Surrogate-model predictions for known or invented materials (not first-principles results):

Au4Pd (Fdd2) by ML-r2SCAN => interband contribution to ε_2 at 3 eV 9.0
NiTi5Zn (Cm) by ML-r2SCAN => interband contribution to ε_2 at 3 eV 16.4
Al6In3Fe6Pt8 (P63mc) by ML-r2SCAN => interband contribution to ε_2 at 3 eV 12.5
La3InPd12 (P4/mmm) by ML-r2SCAN => interband contribution to ε_2 at 3 eV 16.8
RhAg2PtGe2 (Pmc21) by ML-r2SCAN => interband contribution to ε_2 at 3 eV 13.1
Pt6PdAu5 (Cmmm) by ML-r2SCAN => interband contribution to ε_2 at 3 eV 10.5
YSrAu2 (P4/mmm) by ML-r2SCAN => interband contribution to ε_2 at 3 eV 6.02
Mg2Zn3In3Ga (P21) by ML-r2SCAN => interband contribution to ε_2 at 3 eV 7.61
W8Au (I4/mmm) by ML-r2SCAN => interband contribution to ε_2 at 3 eV 20.9
Au6Mg2Sb (P-3m1) by ML-r2SCAN => interband contribution to ε_2 at 3 eV 8.1
Ba3TiAg2Rh2 (Cmmm) by ML-r2SCAN => interband contribution to ε_2 at 3 eV 10.5
Ba2Ni3Al9 (Cmcm) by ML-r2SCAN => interband contribution to ε_2 at 3 eV 19.6
CaLa2Ga3Rh (P-4m2) by ML-r2SCAN => interband contribution to ε_2 at 3 eV 11.0
Co2FeIn (P4/mmm) by ML-r2SCAN => interband contribution to ε_2 at 3 eV 15.2
TiGe4SeS6 (C2/m) by ML-r2SCAN+rVV10 => interband contribution to ε_2 at 3 eV 8.3
La3IrZn (C2/m) by ML-r2SCAN => interband contribution to ε_2 at 3 eV 11.1
Ba6CuAl2 (P42/mnm) by ML-r2SCAN => interband contribution to ε_2 at 3 eV 6.40
Nd3Fe6Si4P2 (Fmmm) by ML-r2SCAN => interband contribution to ε_2 at 3 eV 12.1
Hf2Zr2N3 (C2/m) by ML-r2SCAN => interband contribution to ε_2 at 3 eV 10.8
Zr3Au2Ga4 (C2/m) by ML-r2SCAN => interband contribution to ε_2 at 3 eV 16.0
La3Ag2Zn (P4/mmm) by ML-r2SCAN => interband contribution to ε_2 at 3 eV 7.28
Sr4Rh3Ga16 (Cmc21) by ML-r2SCAN => interband contribution to ε_2 at 3 eV 15.4
NaTa4Se8 (P63/mmc) by ML-r2SCAN => interband contribution to ε_2 at 3 eV 6.44
SrAgAl6 (P4/mmm) by ML-r2SCAN => interband contribution to ε_2 at 3 eV 21.9
La2Sc4AuSn3 (R3m) by ML-r2SCAN => interband contribution to ε_2 at 3 eV 11.7
Ca2Pt2Zn (C2/c) by ML-r2SCAN => interband contribution to ε_2 at 3 eV 9.7
MgMn3Au12Se2 (Immm) by ML-r2SCAN => interband contribution to ε_2 at 3 eV 10.6
PaTiO (P4/nmm) by ML-r2SCAN => interband contribution to ε_2 at 3 eV 12.3
Ba2Sc2BiSbN (I4mm) by ML-r2SCAN+rVV10 => interband contribution to ε_2 at 3 eV 10.0
Sc4GeSbRh10 (R-3m) by ML-r2SCAN => interband contribution to ε_2 at 3 eV 14.7
Ca4TlN (Cmcm) by ML-r2SCAN => interband contribution to ε_2 at 3 eV 8.6
La2NiIr (P21/m) by ML-r2SCAN => interband contribution to ε_2 at 3 eV 15.9